Calculated results with some random noise added

zircon-type HfSiO4, P atom occupying a Si site
functional: approximate HSE06
remark: some electrons of P_Si(-3) may be the host's own
energy of the -1/-3 transition above the valence band top: 6.58 eV